Estimated by a model fitted to DFT

Pd(111) coating on rutile-structured GeO2(101) by surrogate r2SCAN+rVV10 (remark: this method failed a lab check: a work of adhesion's change between two substrates) → reversible work per unit area to separate the interface into two free surfaces 1.3 J/m2
tetragonal CrO2(100) on a hexagonal Mg(10-10) substrate by surrogate r2SCAN+rVV10 → work per unit area to separate the interface into two free surfaces 2.9 J/m2